# Properties predicted by machine learning

Ba2As3O9I (P21), (001) surface by ML-r²SCAN+rVV10 → ionization energy 6.72 eV
MgAl2SnN4 (Pmn21) by ML-r²SCAN+rVV10 → shear modulus 95 GPa
Mg5Ni2P4 (P-4m2), (210) surface by ML-DFT (r2SCAN) → surface energy 0.85 J/m2
Ge23As14Si13Se44S6 glass by ML-r²SCAN+D3 (remark: a learned potential made the glass) → predicted gap without tail states 1.68 eV
Cs4Sr2Mn4OF15 (I4/mmm) by ML-r²SCAN+U → mean electron mass 2.50 m_e
LiAlTe2 (I-42d), at 300 K by ML-r²SCAN+rVV10 → isotopically pure lattice thermal conductivity 7.2 W/(m K)
Sc2HfCo3 (P4/mmm), (101) surface by ML-RPBE → adsorption energy of CH3 by RPBE 0.07 eV
Sr3Ca3Cd2O8 (P-1) by ML-DFT (r2SCAN) → mean electron mass 0.40 m_e
SrAg2SiF8 (P2/m) by ML-DFT (r2SCAN) → electronic permittivity 2.38
InSiN2 (Pna21) by ML-HSEsol → predicted band gap 2.00 eV
CsBP4O12 (P21) by ML-hybrid DFT (HSE06) → predicted band gap 7.79 eV
BeTe(001)/ScSb interface by ML-DFT (r2SCAN) → interface energy 0.24 J/m²
MgNb3GaSn3 (I41/a) by ML-DFT (r2SCAN) → phonon-limited resistivity at 300 K 60 μΩ cm
Zn4SnSe2S3 (I41/amd), (112) surface by ML-r²SCAN+rVV10 → ionization energy 5.39 eV
La4AlTe3 (I4/mmm), (001)-oriented surface by ML-DFT (r2SCAN) → surface energy 0.55 J/m2
GaAs/In0.1875Ga0.8125As on InP(001) by ML-HSE06 + SOC (remark: this method failed a lab check) → hole barrier from the first layer into the second 0.06 eV
ZnAl2SnO6 (R3), zinc vacancy diffusion, ion charge: 2, path: the easiest by ML-HSE06 on a learned potential's paths → migration barrier 1.88 eV
KDyMo2O8 (Pbcn) by ML-DFT (r2SCAN) → mean electron mass 3.4 m_e
CuZn on InP(001) by ML-r²SCAN with HSE06 band edges (remark: this method failed a lab check) → electron barrier 0.38 eV
orthorhombic perovskite LaCrO3(110)/tetragonal Bi2O2Se(112) junction by ML-r²SCAN+rVV10 with HSE06 band edges → valence offset (film less substrate) -0.78 eV
ZnSe–In0.125Al0.875Sb heterointerface on ZnSe(001) by ML-HSE06 + SOC (remark: this method failed a lab check) → electron barrier from the first layer into the second -0.04 eV
Na5PaO5 (C2/m) by ML-hybrid DFT (HSE06) → electronic permittivity 2.85
Sr2MgSb2 (R3) by ML-r²SCAN+rVV10 → shear modulus 21.2 GPa
amorphous Pd55Ge45 oxide by ML-r²SCAN+rVV10 (remark: a learned potential made the glass) → formation energy -1.36 eV/atom